Surrogate-model predictions

surrogate r2SCAN+rVV10 gives a CsAgO (101) (I4/m)/WSe2 (0001) (P63/mmc) junction an ideal work of separation of 0.21 J/m².
surrogate r2SCAN+rVV10 predicts that Pm-3m FeCo(110) on F-43m CdTe(110) (remark: this method failed a lab check: work of separation) has an ideal work of separation of 1.47 J/m².